# Neural-network predictions (not calculations)

Task: estimate the ML-r²SCAN result for the (110) surface of NbZn3 [Pm-3m].
Answer: mean of the two principal surface stresses (tension positive) 1.06 N/m

Q: What does ML-r²SCAN give for Zn4MoGa15 [#123]?
A: The ε_2 at 2 eV excluding the intraband (Drude) term is 36.3.

Q: What does ML-r2SCAN shifted to the HSE06 gap give for C7H5N5 [#11]?
A: The ideal solar conversion efficiency of a 0.5 micron thick PV cell without phonon-assisted absorption is 0.0 %.

Q: What does ML-r²SCAN give for KTbY2ReIr4O14 [P63mc]?
A: The intensity reflection coefficient at 633 nm is 17.9 %.

Q: What does ML-r²SCAN give for K4BaGe3O9 [C2] (at 300 K)?
A: The isochoric volumetric heat capacity is 1.97 MJ/(m³ K).

Q: What does ML-r2SCAN shifted to the HSE06 gap give for CaB4IF16 [Cmmm]?
A: The long-wavelength refractive-index anisotropy is 0.064.

Q: What does ML-r2SCAN+U+rVV10 give for PuMnBr3Cl3 [#89]?
A: The effective mass of holes in the c direction is 5.7 m_0.

Task: estimate the ML-r2SCAN+rVV10 shifted to the HSE06 gap result for C4H16Cl3CeO4 [#2].
Answer: ideal solar conversion efficiency of a 0.5 micron thick PV cell without phonon-assisted absorption 0.0 %

Task: estimate the ML-r2SCAN+rVV10 result for ZrTaBi [#129].
Answer: lowest bulk plasmon energy 17.5 eV

Q: What does ML-r²SCAN give for YSc2Pd4 [Immm]?
A: The ε_2 at 3 eV excluding the intraband (Drude) term is 11.3.

Q: What does ML-r2SCAN+rVV10 give for the tetragonal AgGaS2(101)/MgP2(100) [Pna21] interface?
A: The dipole-induced potential shift at the interface is 0.84 eV.

Q: What does ML-r²SCAN give for the (1 0 -1) facet of Tb4Ga2O9 [#14] (remark: 4f levels left out)?
A: The estimated band gap energy at the crystal face is 3.34 eV.